Properties predicted by machine learning for known or invented materials (not calculations).

| Formula | Symmetry | Functional | Result |
|---|---|---|---|
| Sb3AsTe6 | No. 11 | ML-r2SCAN+rVV10 | distance to the next valence band 0.128 eV |
| P-421m BaS3(101)/P42/mnm TiO2(101) interface | - | ML-r2SCAN+rVV10 | shortest distance across 2.46 Å |
| Zr6CoZn5 | No. 71 | ML-r²SCAN | states at Fermi level 0.482 per eV per atom |
| CsRbLa4Cd2Te11 | No. 2 | ML-r2SCAN+rVV10 | cohesive energy 3.84 eV/atom |
| MgTl2Te2Se2 | No. 5 | ML-r2SCAN+rVV10 | cohesive energy 2.90 eV/atom |
| AlRh6Sb5 | No. 65 | ML-r²SCAN | Debye temperature 305 K |
| Ca2PtSi | No. 160 | ML-r2SCAN+rVV10 | predicted band gap with spin-orbit coupling 0.00 eV |
| Cs2Ba4U4Tl2PdO20 | No. 1 | ML-r²SCAN | cohesive energy with spin-orbit coupling 5.61 eV/atom |